Values estimated by a neural network for materials that may not exist (not calculations)

With ML-r2SCAN+rVV10, we obtain for amorphous Hf90B10 at 2.250 g/cm³ (remark: a learned potential made the glass) an E_form of 0.15 eV per atom. With ML-r2SCAN+rVV10, we obtain for amorphous titanium aluminum oxide (Al/(Ti+Al) = 0.32) (remark: a learned potential made the glass) an E_form of -3.27 eV per atom. With ML-r2SCAN+rVV10, we obtain for amorphous In4Se72S24 (remark: a learned potential made the glass) an E_form of 0.05 eV per atom. With ML-r2SCAN+rVV10, we obtain for amorphous Si:H (9 at.% H, ρ = 2.560 g/cm³) (remark: a learned potential made the glass) an E_form of 0.28 eV per atom. Calculations on amorphous AlHfON (25.5 at.% Al, 17 at.% Hf, 28.2 at.% O and 29.3 at.% N) with ML-r2SCAN+rVV10 (remark: a learned potential made the glass) yield an E_form of -2.39 eV per atom. With ML-r2SCAN, we obtain for amorphous Fe–Zr–Si–B (56 at.% Fe, 6 at.% Zr, 20 at.% Si and 18 at.% B) (remark: a learned potential made the glass) an E_form of -0.12 eV per atom. Calculations on amorphous Y94Ta6 oxide with ML-r2SCAN+rVV10 (remark: a learned potential made the glass) yield an E_form of -3.76 eV per atom. Calculations on amorphous tantalum tungsten silicon oxide (W/(Ta+W+Si) = 0.2, Si/(Ta+W+Si) = 0.1) with ML-r2SCAN+rVV10 (remark: a learned potential made the glass) yield an E_form of -2.84 eV per atom. Calculations on amorphous SiMgON (37.5 at.% Si, 1.6 at.% Mg, 29.9 at.% O and 31.1 at.% N) with ML-r2SCAN+rVV10 (remark: a learned potential made the glass) yield an E_form of -1.89 eV per atom. With ML-r2SCAN, we obtain for amorphous Co–Nb–P (85 at.% Co, 5 at.% Nb and 10 at.% P) (remark: a learned potential made the glass) an E_form of -0.01 eV per atom. Calculations on amorphous Ge28S38Te34 with ML-r2SCAN+rVV10 (remark: a learned potential made the glass) yield an E_form of -0.13 eV per atom. Calculations on amorphous Ge17W21Se62 with ML-r2SCAN+rVV10 (remark: a learned potential made the glass) yield an E_form of -0.38 eV per atom.